{"formula": "NaAmCu₂F₈", "sg": "No. 97", "xc": "ML-r2SCAN", "VB1–VB2 splitting in the spin channel of the VBM [eV]": 0.00}
{"formula": "FeSm₂O₄", "sg": "No. 135", "xc": "ML-r2SCAN+U", "VB1–VB2 splitting in the spin channel of the VBM [eV]": 0.01}
{"formula": "K₂NpCl₆", "sg": "No. 2", "xc": "ML-r2SCAN+U", "VB1–VB2 splitting in the spin channel of the VBM [eV]": 0.02}
{"formula": "HfTiAlRuF₁₂", "sg": "No. 9", "xc": "ML-r2SCAN+U+rVV10", "VB1–VB2 splitting in the spin channel of the VBM [eV]": 0.01}
{"formula": "Mg3Cr2Si4O14", "sg": "C2/c", "xc": "ML-r2SCAN+U", "VB1–VB2 splitting in the spin channel of the VBM [eV]": 0.01}
{"formula": "KZn₂RuF₈", "sg": "No. 2", "xc": "ML-r2SCAN+rVV10", "VB1–VB2 splitting in the spin channel of the VBM [eV]": 0.12}
{"formula": "Rb3Eu(AsO4)2", "sg": "P-3m1", "xc": "ML-r2SCAN", "VB1–VB2 splitting in the spin channel of the VBM [eV]": 0.00}
{"formula": "MoCu₃N₉", "sg": "No. 9", "xc": "ML-r2SCAN+U", "VB1–VB2 splitting in the spin channel of the VBM [eV]": 0.02}
{"formula": "Co8O9", "sg": "P-1", "xc": "ML-r2SCAN+U", "VB1–VB2 splitting in the spin channel of the VBM [eV]": 0.02}
{"formula": "Cu₇ZnCr₈O₃₂", "sg": "No. 2", "xc": "ML-r2SCAN+U", "VB1–VB2 splitting in the spin channel of the VBM [eV]": 0.04}
{"formula": "YCu3PdO6", "sg": "I41/amd", "xc": "ML-r2SCAN+U", "VB1–VB2 splitting in the spin channel of the VBM [eV]": 0.01}
{"formula": "K2ScNpS4", "sg": "P2/m", "xc": "ML-r2SCAN+rVV10", "VB1–VB2 splitting in the spin channel of the VBM [eV]": 0.10}
{"formula": "SrSeMnRuO6", "sg": "Pc", "xc": "ML-r2SCAN+U", "VB1–VB2 splitting in the spin channel of the VBM [eV]": 0.00}
{"formula": "Cs₃NiMo₂I₂Cl₁₃", "sg": "No. 115", "xc": "ML-r2SCAN+U+rVV10", "VB1–VB2 splitting in the spin channel of the VBM [eV]": 0.02}
{"formula": "CrSnNbO6", "sg": "P42nm", "xc": "ML-r2SCAN+U", "VB1–VB2 splitting in the spin channel of the VBM [eV]": 0.00}
{"formula": "MgAl₄RuO₈", "sg": "No. 160", "xc": "ML-r2SCAN+U", "VB1–VB2 splitting in the spin channel of the VBM [eV]": 0.01}
{"formula": "Al₃VO₅(OH)₃", "sg": "No. 11", "xc": "ML-r2SCAN+U", "VB1–VB2 splitting in the spin channel of the VBM [eV]": 0.01}
{"formula": "Mg3FeSc12Si4O24(BO3)4", "sg": "Pm", "xc": "ML-r2SCAN+U", "VB1–VB2 splitting in the spin channel of the VBM [eV]": 1.22}
{"formula": "Sr₁₂Mg₃MnWO₃₀", "sg": "No. 14", "xc": "ML-r2SCAN+U", "VB1–VB2 splitting in the spin channel of the VBM [eV]": 0.00}
{"formula": "MnSeS", "sg": "F-43m", "xc": "ML-r2SCAN", "VB1–VB2 splitting in the spin channel of the VBM [eV]": 0.00}
{"formula": "CuCd₂(PO₄)₂", "sg": "No. 2", "xc": "ML-r2SCAN+U", "VB1–VB2 splitting in the spin channel of the VBM [eV]": 0.40}
{"formula": "LaY₃VCr₆MoO₁₈", "sg": "No. 6", "xc": "ML-r2SCAN+U", "VB1–VB2 splitting in the spin channel of the VBM [eV]": 0.09}
{"formula": "Na2BeCr2P4S13", "sg": "Pc", "xc": "ML-r2SCAN", "VB1–VB2 splitting in the spin channel of the VBM [eV]": 0.01}
{"formula": "Ti2V3Hg2Pb6I24", "sg": "R-3", "xc": "ML-r2SCAN+U+rVV10", "VB1–VB2 splitting in the spin channel of the VBM [eV]": 0.04}
{"formula": "Li₂AlCrO₄", "sg": "No. 10", "xc": "ML-r2SCAN+U", "VB1–VB2 splitting in the spin channel of the VBM [eV]": 0.13}
{"formula": "BaLaMnTaO₆", "sg": "No. 7", "xc": "ML-r2SCAN+U", "VB1–VB2 splitting in the spin channel of the VBM [eV]": 0.00}
{"formula": "GdAsBr₆", "sg": "No. 5", "xc": "ML-r2SCAN+rVV10", "VB1–VB2 splitting in the spin channel of the VBM [eV]": 0.24}
{"formula": "BaRuO₄", "sg": "No. 2", "xc": "ML-r2SCAN", "VB1–VB2 splitting in the spin channel of the VBM [eV]": 0.01}
{"formula": "Rb₃CoF₆ (rubidium hexafluorocobaltate(III))", "sg": "No. 12", "xc": "ML-r2SCAN+U", "VB1–VB2 splitting in the spin channel of the VBM [eV]": 0.01}
{"formula": "NiCrNb(PO4)2(OH)2", "sg": "P-1", "xc": "ML-r2SCAN+U", "VB1–VB2 splitting in the spin channel of the VBM [eV]": 0.16}
{"formula": "Sn₃V₄O₃F₁₉", "sg": "No. 9", "xc": "ML-r2SCAN+U", "VB1–VB2 splitting in the spin channel of the VBM [eV]": 0.01}
{"formula": "YMoRuF₁₀", "sg": "No. 194", "xc": "ML-r2SCAN+U", "VB1–VB2 splitting in the spin channel of the VBM [eV]": 0.00}